Estimated by a model fitted to DFT

SiO₂(001) (P4₁2₁2) grown on BaWO₄(001) (I4₁/a) by estimated r2SCAN+rVV10 → work of separation 1.75 J/m²